Predictions of a model fitted to DFT for real and hypothetical materials (not calculations)

ML-r²SCAN+U predicts that RaMn(PO4)2 [C2/m] has a predicted change in the smallest direct energy gap per unit volumetric strain of -3.68 eV.